Estimates from a network trained on simulations for real and hypothetical materials (not first-principles results):

formula  space group  system  theory  filled surface states above valence top [eV]
CdScO₄Al  Pnma, orthorhombic  (100)-oriented surface  ML-r2SCAN meta-GGA  0.307
Rb4MnF6  R-3c  (01-12) surface  ML-r2SCAN+U  0.143
TcY₂O₅  I4/m, tetragonal  (121)-oriented surface  ML-r2SCAN meta-GGA  0.69
scheelite-type ZnCaF₄  -  (211)-oriented surface  ML-r2SCAN meta-GGA  0.79
calcium hafnate (CaHfO₃)  Imma, orthorhombic  (121)-oriented surface  ML-r2SCAN meta-GGA  0.293
Ca₂NO₆H₃  P6̄2m, hexagonal  (202̄1)-oriented surface  ML-r2SCAN meta-GGA  0.236
B₂LaF₉  P3̄m1, trigonal  (011̄4)-oriented surface  ML-r2SCAN meta-GGA  0.59
yttrium chloride (YCl₃)  P6₃/m, hexagonal  (112̄0)-oriented surface  ML-r2SCAN+rVV10  0.191
SrAcC₂O₈  C2/m, monoclinic  (101)-oriented surface  ML-r2SCAN meta-GGA  0.200
IrRb₃F₇  P4/mbm, tetragonal  (110)-oriented surface  ML-r2SCAN meta-GGA  0.172
Sn₂Ge₂O₇  P1̄, triclinic  (100)-oriented surface  ML-r2SCAN meta-GGA  0.169
GaLiK₂P₂  Ibam, orthorhombic  (010)-oriented surface  ML-r2SCAN+rVV10  0.116
PdAuRbSe₃  Cmcm, orthorhombic  (010)-oriented surface  ML-r2SCAN+rVV10  0.125
ZnCa₂O₃  C2/m, monoclinic  (101̄)-oriented surface  ML-r2SCAN+U  0.198
CaMnF₅  C2/c, monoclinic  (010)-oriented surface  ML-r2SCAN+U  0.275
yttrium tantalate (YTaO₄)  C2/c, monoclinic  (111̄)-oriented surface  ML-r2SCAN meta-GGA  0.169